According to ML-r2SCAN+rVV10 with HSE06 band edges, the 1L-SnS2/Zn(0001) interface (remark: this method failed a lab check) has an electron barrier of 0.2 eV.
At the ML-r2SCAN+rVV10 with HSE06 band edges level, the 1L-GaSe/ZrSiS interface (remark: this method failed a lab check) shows an electron barrier of 1.5 eV.
At the ML-r2SCAN+rVV10 with HSE06 band edges level, the 1L-SnO/TaC(100) interface (remark: this method failed a lab check) shows an electron barrier of 1.3 eV.
At the ML-r2SCAN+rVV10 with HSE06 band edges level, monolayer MoSSe (Se side down) on Sn(100) (remark: this method failed a lab check) shows an electron barrier of 0.8 eV.
According to ML-r2SCAN+rVV10 with HSE06 band edges, the 1L-BiOBr/Ca2N interface (remark: this method failed a lab check) has an electron barrier of -0.7 eV.
At the ML-r2SCAN+rVV10 with HSE06 band edges level, the 1L-WSi2N4/RuO2(110) interface (remark: this method failed a lab check) shows an electron barrier of 2.1 eV.
According to ML-r2SCAN+rVV10 with HSE06 band edges, the 1L-SnSe/Ni(111) interface (remark: this method failed a lab check) has an electron barrier of 0.6 eV.
At the ML-r2SCAN+rVV10 with HSE06 band edges level, the 1L-HfS2/Sc(10-10) interface (remark: this method failed a lab check) shows an electron barrier of 0.5 eV.
At the ML-r2SCAN+rVV10 with HSE06 band edges level, monolayer Bi2Te3 on Tl(10-10) (remark: this method failed a lab check) shows an electron barrier of -0.8 eV.
According to ML-r2SCAN+rVV10 with HSE06 band edges, monolayer WSi2N4 on ZrC(100) (remark: this method failed a lab check) has an electron barrier of 0.7 eV.
At the ML-r2SCAN+rVV10 with HSE06 band edges level, the 1L-PtSe2/CuZn(110) interface (remark: this method failed a lab check) shows an electron barrier of 0.9 eV.
At the ML-r2SCAN+rVV10 with HSE06 band edges level, the 1L-PbI2/Sn(101) interface (remark: this method failed a lab check) shows an electron barrier of -0.1 eV.
According to ML-r2SCAN+rVV10 with HSE06 band edges, the 1L-ZrS2/ZrTe2 interface (remark: this method failed a lab check) has an electron barrier of 0.3 eV.
According to ML-r2SCAN+rVV10 with HSE06 band edges, monolayer GaTe on Ti(0001) (remark: this method failed a lab check) has an electron barrier of 0.7 eV.
At the ML-r2SCAN+rVV10 with HSE06 band edges level, monolayer WSSe (Se side down) on Pd(110) (remark: this method failed a lab check) shows an electron barrier of 1.2 eV.
According to ML-r2SCAN+rVV10 with HSE06 band edges, monolayer InSe on Ti(0001) (remark: this method failed a lab check) has an electron barrier of 1.0 eV.
At the ML-r2SCAN+rVV10 with HSE06 band edges level, the 1L-HfSe2/Pt(100) interface (remark: this method failed a lab check) shows an electron barrier of 0.5 eV.
At the ML-r2SCAN+rVV10 with HSE06 band edges level, monolayer GaTe on Hf(0001) (remark: this method failed a lab check) shows an electron barrier of 0.7 eV.
At the ML-r2SCAN+rVV10 with HSE06 band edges level, the 1L-SnSe/AuAl2(111) interface (remark: this method failed a lab check) shows an electron barrier of 0.7 eV.
According to ML-r2SCAN+rVV10 with HSE06 band edges, the 1L-BiOCl/Rh(111) interface (remark: this method failed a lab check) has an electron barrier of -0.1 eV.
According to ML-r2SCAN+rVV10 with HSE06 band edges, the 1L-WSSe (Se side down)/Al(110) interface (remark: this method failed a lab check) has an electron barrier of 0.7 eV.
At the ML-r2SCAN+rVV10 with HSE06 band edges level, the 1L-GaS/Ti(0001) interface (remark: this method failed a lab check) shows an electron barrier of 1.7 eV.
According to ML-r2SCAN+rVV10 with HSE06 band edges, the 1L-SnSe2/ZrC(100) interface (remark: this method failed a lab check) has an electron barrier of 0.0 eV.
According to ML-r2SCAN+rVV10 with HSE06 band edges, the 1L-GeS/TaS2 interface (remark: this method failed a lab check) has an electron barrier of 2.2 eV.